Machine-learning estimates, not calculations

Crystal	Symmetry	Case	Functional	Remark	Result
monoclinic ZrO2	P21/c	B on Zr's site next to interstitial H	surrogate hybrid DFT (HSE06)	shallow levels aren't counted	transition level above valence band (+2/+1) 0.57 eV
CuAu-I ordered In0.5Ga0.5As	P-4m2	defect pair of a substitutional titanium impurity at the indium site and a sodium interstitial (Ti_In–Na_i), long-range-ordered alloy	ML-estimated hybrid DFT (HSE06)	-	binding energy (positive if they attract) (Fermi level at mid-gap) -0.33 eV
garnet YAG	-	diffusion of interstitial boron, q=+1	ML-DFT (r2SCAN)	-	migration barrier 1.25 eV
monoclinic HfO2	P21/c	Si on Hf's site next to interstitial Na	ML-hybrid DFT (HSE06)	-	binding energy (positive if they attract) (Si_Hf(-1) + Na_i(+1) → Si_Hf–Na_i(0)) 1.07 eV